Estimated by a model fitted to DFT

formula & symmetry & case & functional & remark & result \\
\hline
bixbyite In2O3 & Ia-3 & single Li atom replacing In paired with Zr at a site normally held by In at nearest-neighbour distance & surrogate HSE06 & shallow levels aren't counted & transition level above valence band (+1/0) 0.61 eV \\
hexagonal BN & - & nearest-neighbour pair of C at an interstitial site and a single Cd atom replacing B & ML-estimated HSE06 & shallow levels aren't counted & position of the -1/-2 level above the VBM 4.99 eV \\
alpha-Al2O3 & R-3c & first-neighbour pair formed by the Te_O substitutional defect and Cu at an interstitial site & ML-predicted HSE06 & shallow levels aren't counted & transition level above valence band (+3/+2) 1.34 eV \\
α-quartz SiO2 & - & Se_O-O_i pair & ML-HSE06 & shallow levels aren't counted & thermodynamic 0/-2 level above the valence band 5.15 eV \\
4H-SiC & - & Li at an interstitial site with the Mn_i defect as its nearest neighbour & ML-predicted HSE06 & shallow levels aren't counted & energy of the +1/0 transition above the valence band top 2.52 eV \\
rhombohedral perovskite LaAlO3 & - & complex of a Mo atom occupying an Al site and a Be_i interstitial & ML-HSE06 & shallow levels aren't counted & location of ε(+2/+1) above the valence band edge 4.3 eV \\
2H-MoS2 & P63/mmc & I_S-Mg_Mo complex & estimated HSE06 & shallow levels aren't counted & transition level above valence band (-1/-2) 0.67 eV \\
hafnon, HfSiO4 & - & complex of In substituting for Si and a N atom at an interstitial site & ML-predicted HSE06 & shallow levels aren't counted & energy of the 0/-1 transition above the valence band top 3.22 eV \\
zinc-blende GaAs & - & Re on Ga's site next to interstitial Fe & ML-predicted HSE06 & shallow levels aren't counted & thermodynamic +2/+1 level above the valence band 0.31 eV \\
m-ZrO2 & - & complex of the Ta_Zr substitutional defect and one Be atom in an interstitial position at nearest-neighbour separation & ML-HSE06 & shallow levels aren't counted & thermodynamic charge transition level (+3/+1) from the valence band 4.02 eV \\
InGaZnO4 & P2/m & nearest-neighbour configuration of the Re_Zn substitutional defect and O at an interstitial site, an ordered alloy & ML-estimated HSE06 & shallow levels aren't counted & +2/+1 ionization level above the VBM 1.78 eV \\
C & Fd-3m & Sn-on-C substitution adjacent to an interstitial Cr atom & ML-predicted HSE06 & shallow levels aren't counted & thermodynamic charge transition level (+1/0) from the valence band 3.46 eV \\
wurtzite AlN & - & complex of Sb at a site normally held by Al and H at an interstitial site at nearest-neighbour separation & ML-predicted HSE06 & shallow levels aren't counted & transition level above valence band (+3/+1) 1.67 eV \\
monoclinic HfO2 & P21/c & substitutional Te on the O site and a single Sc atom replacing Hf side by side & surrogate HSE06 & shallow levels aren't counted & +7/+5 charge-state transition energy above the VBM 0.55 eV \\
β-Ga2O3 & C2/m & Mg on Ga's site next to Na on Ga's site & ML-estimated HSE06 & shallow levels aren't counted & location of ε(+1/0) above the valence band edge 0.71 eV \\
silicon & - & C_Si-Co_i pair & surrogate HSE06 & shallow levels aren't counted & ε(+1/0) − E_V 0.9 eV \\
quartz-type GeO2 & - & complex of substitutional Na on the Ge sublattice and a H_i interstitial & estimated HSE06 & shallow levels aren't counted & thermodynamic charge transition level (+1/0) from the valence band 1.09 eV \\
fluorite CaF2 & - & Nb_Ca-Te_F complex & surrogate HSE06 & shallow levels aren't counted & ε(+3/+2) above the valence band maximum 2.44 eV \\
zinc-blende SiGe & F-43m & Be interstitial beside Hf substituting for Si, an ordered alloy & surrogate HSE06 & shallow levels aren't counted & thermodynamic charge transition level (+2/0) from the valence band 0.33 eV \\
wurtzite GaN & - & Cd on Ga's site next to La on Ga's site & estimated HSE06 & shallow levels aren't counted & +1/0 ionization level above the VBM 0.1 eV \\
β-Si3N4 & - & Be_Si substitutional defect with the Si vacancy as its nearest neighbour & ML-predicted HSE06 & shallow levels aren't counted & ε(0/-1) above the valence band maximum 1.27 eV \\
ceria (CeO2) & - & Ta_Ce-Be_i complex & ML-predicted HSE06 & shallow levels aren't counted & ε(+1/0) referenced to the valence band edge 3.25 eV \\
α-SnO & P4/nmm & first-neighbour pair formed by Na substituting for Sn and Sr substituting for Sn & estimated HSE06 & shallow levels aren't counted & location of ε(0/-1) above the valence band edge 0.16 eV \\
rock-salt MgO & - & nearest-neighbor pair of a Na_i interstitial and Sr at a Mg site & ML-HSE06 & shallow levels aren't counted & transition level above valence band (+1/-1) 6.52 eV \\